# Neural-network predictions for known or invented materials

ML-r2SCAN and r2SCAN+rVV10 run on C₅H₅CuIN₃O [C2/c] finished: ion-clamped dielectric constant = 3.93
ML-r2SCAN run on UAgTe₂S [C2/c] finished: optical dielectric constant calculated with r2SCAN = 14.5
ML-HSE06 run on SrGa2Si3O4N4 [Cmc21] finished: ion-clamped dielectric constant = 3.30
ML-HSE06 run on Sr₃GeS₄ [Pmn2₁] finished: ion-clamped dielectric constant = 5.11
ML-HSE06, on the structure from r2SCAN+U run on MnFeVO₅ [Pnma] finished: HSE06 electronic dielectric constant = 4.63
ML-r2SCAN and r2SCAN+rVV10 run on Sr2MgBiP [Cmc21] finished: ion-clamped dielectric constant = 8.4
ML-HSE06 run on SmNaO₂ [R3̄m] finished: ion-clamped dielectric constant = 3.36
ML-r2SCAN and r2SCAN+rVV10 run on Tl₂PuS₃ [P2₁/m] finished: ion-clamped dielectric constant = 9.3
ML-r2SCAN run on Gd₇YO₁₂ [I2₁2₁2₁] finished: ion-clamped dielectric constant = 3.94
ML-r2SCAN run on YTa₃N₆ [Pnma] finished: optical dielectric constant calculated with r2SCAN = 11.5
ML-r2SCAN run on LaTiNbO₆ [C2] finished: ion-clamped dielectric constant = 4.68
ML-r2SCAN run on Cs2K4Bi2Br9Cl3 [P-1] finished: ion-clamped dielectric constant = 3.12
ML-HSE06 run on beta-CdC₂O₄ finished: ion-clamped dielectric constant = 2.89
ML-r2SCAN run on Li₂ZrN₂ [P3̄m1] finished: optical dielectric constant calculated with r2SCAN = 6.84
ML-r2SCAN+U and HSE06 run on CaNb₂O₆ [P321] finished: ion-clamped dielectric constant = 4.56
ML-r2SCAN run on BaMg2O3 [Cmc21] finished: ion-clamped dielectric constant = 3.28
ML-HSE06 run on KCO₂N₅ [P2₁/c] finished: ion-clamped dielectric constant = 2.48
ML-r2SCAN run on Ga₂S₃ [P6₁22] finished: ion-clamped dielectric constant = 5.47
ML-r2SCAN run on CoF₃ [P6₃22] finished: optical dielectric constant calculated with r2SCAN = 3.71
ML-HSE06 run on BiIn₂IrS₈ [Cmmm] finished: ion-clamped dielectric constant = 9.4
ML-r2SCAN run on Ca₂LaSbO₆ [Pc] finished: optical dielectric constant calculated with r2SCAN = 3.79
ML-r2SCAN run on CsCaH₃ [P6₃/mmc] finished: optical dielectric constant calculated with r2SCAN = 3.22
ML-r2SCAN and r2SCAN+rVV10 run on TeS [P2₁2₁2₁] finished: ion-clamped dielectric constant = 8.8
ML-r2SCAN+U and HSE06 run on Sr₅PuCoRuO₁₁ [R3m] finished: ion-clamped dielectric constant = 4.49